According to ML-r²SCAN, PdRh2Pb2S2 (space group No. 11) has an estimated band gap Eg of 0.00 eV.

At the ML-r2SCAN+rVV10 with HSE06 band edges level, H_i in K2In2Te3 (space group No. 12) (remark: further charges may be stable) shows a (1+/0) defect level above the top of the valence band of 0.80 eV.

At the ML-r²SCAN level, the BeTe(001)/VRh interface shows an energy per unit interface area of 0.86 J m⁻².

According to ML-r²SCAN, ScTa4Te2N (space group R3m) has a rigidity modulus of 70 GPa.

According to ML-r²SCAN, Na4Au2BiP (space group Amm2) has a hole effective mass of 0.36 m0.

According to ML-r2SCAN+U, LaMg3P4O12 (space group No. 204) has a rigidity modulus of 52 GPa.

According to ML-r2SCAN+rVV10, non-crystalline zinc tin indium hafnium oxide (Sn/(Zn+Sn+In+Hf) = 0.26, In/(Zn+Sn+In+Hf) = 0.18, Hf/(Zn+Sn+In+Hf) = 0.13) (remark: a learned potential made the glass) has a gravimetric density of 6.81 g/cc.

At the ML-r2SCAN+rVV10 level, non-crystalline zirconium aluminum silicon oxide (Al/(Zr+Al+Si) = 0.2, Si/(Zr+Al+Si) = 0.14) (remark: a learned potential made the glass) shows a gravimetric density of 4.68 g/cc.

According to an ML model of the study of a defect (r2SCAN, against HSE06's band edges), N on O's site in PbNb2O6 (space group C2/c) (remark: further charges may be stable) has a defect formation energy for a midgap Fermi level, minimized over the allowed atomic chemical potentials of 2.20 eV.

At the ML-r²SCAN level, the a-HfSiO4–crystalline HfTiN2 interface (remark: a learned potential made the glass; this method failed a lab check) shows an EWF of 3.80 eV.

According to ML-HSE06 + spin-orbit coupling, AlAs0.5625Sb0.4375/AlAs0.5P0.5 on GaP(001) (remark: this method failed a lab check) has a CBO (AlAs0.5P0.5 relative to AlAs0.5625Sb0.4375) of 0.12 eV.

According to ML-r²SCAN, K2ZnS2 (space group No. 60) has a high-frequency relative permittivity of 3.64.